Surrogate-model predictions for possibly hypothetical materials

Compound & Space group & Theory & Result \\
\hline
Tl$_{2}$MnHf$_{2}$Se$_{6}$ (thallium manganese hafnium selenide) & C2/m, no. 12 & ML-r2SCAN & volume 27.7 Å3/atom \\
Fe$_{2}$Hf$_{3}$O$_{8}$ (iron hafnium oxide) & Cmc2$_{1}$, no. 36 & ML-r²SCAN+U & Curie–Weiss temperature -39 K \\
intermetallic Pd$_{5}$InZn & Ama2, no. 40 & ML-r2SCAN & ε$_{2}$^inter(5 eV) 5.40 \\
Hf9Nb4As & P63/mmc & ML-r2SCAN & E$_{form}$ (SOC) -0.20 eV per atom \\
CeY$_{2}$As$_{3}$S$_{9}$ & Pnma, no. 62 & ML-r²SCAN+rVV10 & F$_{vib}$(100 K) 32.0 meV per atom \\
intermetallic Y$_{2}$CuZn$_{3}$Ga$_{4}$ & P$\bar{4}$m2, no. 115 & ML-r2SCAN & Im(ε) at 633 nm 22.1 \\
Sr$_{5}$Ta$_{10}$InAg$_{4}$W$_{4}$ & R$\bar{3}$m, no. 166 & ML-r2SCAN & Debye-averaged speed of sound 2.12 km s⁻¹ \\
Li$_{2}$GeBSe$_{4}$ & I$\bar{4}$, no. 82 & ML-r²SCAN + spin-orbit coupling & VB spin splitting 22.07 meV \\